Predictions of a model fitted to DFT for real and hypothetical materials (not first-principles results):

Formula	Theory	Remark	Result
monolayer α-In2Se3 (octahedral In down) on Re(10-10)	ML-r²SCAN+rVV10 with HSE06 band edges	this method failed a lab check	E$_c$ − E$_F$ at the interface 0.06 eV
a-SiO$_2$/a-HfO$_2$ interface with Sc–Ba oxide interlayer (cation ratio 75:25)	ML-r2SCAN meta-GGA	a learned potential made the glass; this method failed a lab check; the HfO2 is largely crystalline	shift in threshold voltage -0.560 V